The following values are all machine-learning estimates of the named functional's results, rather than calculations or measurements. Some random noise has been added.

Question: For the NiAl(110)/MoSi2(001) (molybdenum disilicide structure) junction incorporating S at 3.3 atoms per nm² (remark: this method has passed no lab check, and failed one on pairs that react), what is the relaxed interfacial work of separation in ML-predicted r2SCAN+rVV10? Answer: 1.3 J/m2.
For the K(110)/Hf-ended HfB2(0001) (aluminium diboride structure) interface with Cr at an areal density of 5.4 nm^-2 (remark: not checked against measurements), the relaxed separation work expected from ML-predicted r2SCAN is 0.8 J/m².
Entry for a film of W(110) on YAlO3(010) (orthorhombic perovskite structure) with C at an areal density of 12.8 nm^-2 at the interface (remark: this method failed a lab check: a work of adhesion's change between two substrates): ML-predicted r2SCAN+rVV10 impurity-modified work of separation = 2.2 J/m2.
Estimated work of separation (relaxed, with the impurity staying on whichever surface gives the lower energy) for Rh(111) on LaAlO3(10-14) (rhombohedral perovskite structure) with 6.6 Mg atoms per square nanometre where the two meet (remark: not checked against measurements) (ML-predicted r2SCAN): about 1.4 J/m².
ML-predicted r2SCAN puts the work of separation (relaxed, with the impurity staying on whichever surface gives the lower energy) for Li(110) on wurtzite-type AlN(11-20) with Zr at a coverage of 1/3 ML trapped beneath the film (remark: not checked against measurements) at 1.8 J/m².
Note that the ML-predicted r2SCAN+rVV10 work of adhesion (energy per area to part the interface into relaxed surfaces, leaving the impurity where the energy is lower) for Ag(111) deposited over 5.4 atoms of S per square nanometre on Ta-ended ε-TaN-type TaN(0001) (remark: this method has passed no lab check, and failed one on pairs that react) is 0.9 J/m2.
Going by ML-predicted r2SCAN, the relaxed work of adhesion for Nb(110) on rock salt-type TiN(110) with 9.1 atoms/nm² of Cl between them (remark: not checked against measurements) should be 0.7 J/m².
ML-predicted r2SCAN work of separation (relaxed, with the impurity staying on whichever surface gives the lower energy) for Os(0001) in contact with CrB-type VB(111) across an interface containing S at a coverage of 1/3 ML (remark: not checked against measurements): 1.72 J/m².
Our ML-predicted r2SCAN estimate of the relaxed separation energy per unit area for a layer of TiAl(101) on a substrate of TaN-ended ε-Fe2N-type Ta2N(11-21) with 1.3e15 F atoms per square centimetre sandwiched between them (remark: not checked against measurements) is 0.93 J/m².
Estimated relaxed interfacial work of separation for a film of Au(111) on SnO2(110) (rutile structure) with 0.92 ML of Mn at the interface (remark: not checked against measurements) (ML-predicted r2SCAN): 1.8 J/m2.
ML-predicted r2SCAN+rVV10 | the Rh(111)/LiNbO3(11-20) (lithium niobate structure) stack with an amount of N equivalent to 1/2 ML between the layers (remark: this method failed a lab check: a work of adhesion's change between two substrates) | impurity-modified work of separation | 0.6 J/m²
Result for Pb(111) on berlinite-type AlPO4(10-12) with 7.4 O atoms per square nanometre where the two meet (remark: not checked against measurements), ML-predicted r2SCAN level, relaxed separation energy per unit area: 0.5 J/m2.
